Surrogate-model predictions

| Crystal | Symmetry | System | Method | Remark | Result |
|---|---|---|---|---|---|
| monoclinic hafnia | P2₁/c | Niᵢ–Si_Hf pair | ML-predicted hybrid DFT (HSE06) | - | binding energy of the complex (isolated defects minus complex) for Si_Hf⁰ + Niᵢ⁰ -> (Si_Hf-Niᵢ)⁰ 1.39 eV |
| A-type lanthana | - | Sc_La–P_O pair | surrogate hybrid DFT (HSE06) | shallow levels aren't counted | charge-state transition level (3+/+) referenced to the VBM 2.55 eV |
| cubic BAs | F-43m | Ti on B's site next to interstitial As | estimated hybrid DFT (HSE06) | - | binding energy of the complex (isolated defects minus complex) for neutral defects 1.26 eV |
| C | Fd-3m | As on C's site next to Na on C's site | estimated hybrid DFT (HSE06) | - | binding energy of the complex (isolated defects minus complex) for E_F = E_v + E_g/2 3.98 eV |